Estimates, from a fitted model

For each compound: ML-estimated hardness [GPa]; ML-estimated Debye temperature [K]; ML-estimated melting temperature T_m [K]; ML-estimated enthalpy of formation ΔH_f [eV/atom]
CaAlAg5Se3S2 = 1.32 190 1185 -0.69
SnCl5 = 0.59 140 285 -0.96
PrB2 = 11.6 540 2162 -0.56
Si3Sb4 = 3.77 230 816 0.06
Rh1.08Ge0.97Sn0.03 = 5.7 340 1508 -0.57
Re3As4 = 9.3 350 1756 -0.15
BaY6 = 0.63 190 1343 -0.02
Ti0.3W0.7C = 29.1 620 2978 -0.41
LaFeGe4 (space group Pbam, #55) = 5.2 300 1194 -0.45
Fe2O = 5.5 360 1463 -0.80
Ni0.91Mn1.09NbGe = 5.9 300 1594 -0.38
As0.0296Bi0.97Cu1.1Pd0.14Pt0.83S2.9304 = 1.53 210 1025 -0.40
NbAs0.3708N0.5562 = 9.3 450 2228 -0.96
ScMo4N6 (space group Cmcm, #63) = 17.6 660 2133 -0.80
Y12Hf = 0.68 230 1545 -0.08
Nd0.95La0.05 = 0.495 160 1224 -0.05